Estimated by a model fitted to DFT

1. orthorhombic VB(010) on a tetragonal ThOS(001) substrate: ML-r²SCAN+rVV10 (remark: this method failed a lab check: work of separation) work of separation 1.98 J/m²
2. hexagonal Ru(10-10) on a hexagonal NbN(10-10) substrate: ML-r²SCAN+rVV10 work of separation 3.38 J/m²
3. γ-Ni(100) on a rhombohedral IrF3(10-11) substrate: ML-r²SCAN+rVV10 (remark: this method failed a lab check: work of separation) work of separation 2.32 J/m²
4. stannite-type Cu2CdSnTe4(001) on a rhombohedral NaRhO2(10-14) substrate: ML-r²SCAN+rVV10 work of separation 0.83 J/m²
5. R-3m Ti5Al2C3(0001) on P63/mmc Pm(0001): ML-r²SCAN+rVV10 work of separation 2.85 J/m²
6. ThO2(111) with a La(001) overlayer: ML-r²SCAN+rVV10 (remark: this method failed a lab check: a work of adhesion's change between two substrates) work of separation 1.28 J/m²
7. Pm-3m Pd3Sn(111) on I-42d SiO2(101): ML-r²SCAN+rVV10 (remark: this method failed a lab check: work of separation) work of separation 1.82 J/m²
8. I41/amd YSi2(103) on Pmn21 Cu2HgSiSe4(010): ML-r²SCAN+rVV10 (remark: this method failed a lab check: work of separation) work of separation 0.73 J/m²
9. PbFCl-type LaSF(001) on a tetragonal CuInSe2(110) substrate: ML-r²SCAN+rVV10 work of separation 0.64 J/m²
10. orthorhombic Ti3B4(001) on an orthorhombic perovskite BaTiO3(010) substrate: ML-r²SCAN+rVV10 (remark: this method failed a lab check: work of separation) work of separation 1.93 J/m²
11. tetragonal NbRu(110) on an orthorhombic IrSi(101) substrate: ML-r²SCAN+rVV10 work of separation 4.61 J/m²
12. hexagonal YGa2(0001) on a cubic GaSb(111)B substrate: ML-r²SCAN+rVV10 (remark: this method failed a lab check: work of separation) work of separation 2.54 J/m²
13. B3 BeTe(111)A on a hexagonal YSF(0001) substrate: ML-r²SCAN+rVV10 work of separation 1.63 J/m²
14. rhombohedral BaTiO3(11-20) on a cubic Co3O4(110) substrate: ML-r²SCAN+rVV10 work of separation 2.42 J/m²
15. pyrite-type PdSb2(111) on a CsCl-type ErMg(111) substrate: ML-r²SCAN+rVV10 work of separation 3.18 J/m²
16. face-centered cubic Al(111) on a SiO2(110) [I-42d] substrate: ML-r²SCAN+rVV10 (remark: this method failed a lab check: work of separation) work of separation 1.48 J/m²